Surrogate-model predictions

ML-r²SCAN+rVV10 gives TiSe₂ (0001) (P-3m1) on top of Nb₅Te₄ (110) (I4/m) a W_sep of 0.46 J/m².